Machine-learning estimates, not calculations

Pnma Cr3C(010) on P-31c Ti6O(0001)
functional: ML-r2SCAN+rVV10
work of separation (WoS): 5.9 J m⁻²

NaF(100)/orthorhombic BiVO4(010) interface
functional: ML-r2SCAN+rVV10
work of separation (WoS): 0.3 J m⁻²

ZnSnSb2(110)/FeSi(110) interface
functional: ML-r2SCAN+rVV10
work of separation (WoS): 2 J m⁻²

Sc2C(0001)/ZnWO4(110) interface
functional: ML-r2SCAN+rVV10
remark: this method failed a lab check: work of separation
work of separation (WoS): 3.2 J m⁻²